Machine-learning estimates, not calculations

Pm-3n V3Ge(100) on Pn-3m SiC2N4(100) was studied in estimated r²SCAN+rVV10 (remark: this method failed a lab check: work of separation), where its work of separation (WoS) equals 2.39 J m-2.